formula	method	remark	Schottky barrier to the valence band [eV]
ZrRuSi/3C-SiC(100) metal-semiconductor junction	ML-r²SCAN with HSE06 band edges	this method failed a lab check	1.76
Ta2Co/ZnO(000-1) metal-semiconductor junction	ML-r²SCAN with HSE06 band edges	this method failed a lab check	2.46
Ta2Ni on ZnTe(001)	ML-r²SCAN with HSE06 band edges	this method failed a lab check	0.54
TaNi2 on Cd2SeTe(110)	ML-r²SCAN with HSE06 band edges	this method failed a lab check	1.27
Co/ZnO(10-10) metal-semiconductor junction	ML-r²SCAN with HSE06 band edges	this method failed a lab check	2.29
Ta3B4/ZnO(000-1) metal-semiconductor junction	ML-r²SCAN with HSE06 band edges	this method failed a lab check	2.44
Ca5Au3/Si(100) metal-semiconductor junction	ML-r²SCAN with HSE06 band edges	this method failed a lab check	0.93
IrO2/AlN(10-10) metal-semiconductor junction	ML-r²SCAN with HSE06 band edges	this method failed a lab check	1.78
La5Si3/ZnO(000-1) metal-semiconductor junction	ML-r²SCAN with HSE06 band edges	this method failed a lab check	2.56
ScZn/Ge(110) metal-semiconductor junction	ML-r²SCAN with HSE06 band edges	this method failed a lab check	0.20
K/Ge(111) metal-semiconductor junction	ML-r²SCAN with HSE06 band edges	this method failed a lab check	-0.06
PdAs2/Si(110) metal-semiconductor junction, with Se segregated at the interface	ML-r²SCAN with HSE06 band edges	this method failed a lab check	0.71
Ca5Ge3/β-Ga2O3(100) metal-semiconductor junction	ML-r²SCAN with HSE06 band edges	this method failed a lab check	4.07
Rh2Si/Ga2AsSb(001) metal-semiconductor junction	ML-r²SCAN with HSE06 band edges	this method failed a lab check	0.19
Ti2In5 on 4H-SiC(0001)	ML-r²SCAN with HSE06 band edges	this method failed a lab check	1.90
CaAu5/GaP(100) metal-semiconductor junction	ML-r²SCAN with HSE06 band edges	this method failed a lab check	1.15
MgAu/SiGe(100) metal-semiconductor junction	ML-r²SCAN with HSE06 band edges	this method failed a lab check	0.35
Zr on diamond(001)	ML-r²SCAN with HSE06 band edges	this method failed a lab check	1.36
Ti2N/GaN(000-1) metal-semiconductor junction	ML-r²SCAN with HSE06 band edges	this method failed a lab check	2.56
LaTe/SiGe(100) metal-semiconductor junction	ML-r²SCAN with HSE06 band edges	this method failed a lab check	0.41
Ca on c-BN(110)	ML-r²SCAN with HSE06 band edges	this method failed a lab check	3.72
Ti3Pt5/Si(100) metal-semiconductor junction, with O segregated at the interface	ML-r²SCAN with HSE06 band edges	this method failed a lab check	0.55
NbSn2 on AlP(001)	ML-r²SCAN with HSE06 band edges	this method failed a lab check	1.51
YAu/β-Ga2O3(001) metal-semiconductor junction	ML-r²SCAN with HSE06 band edges	this method failed a lab check	4.36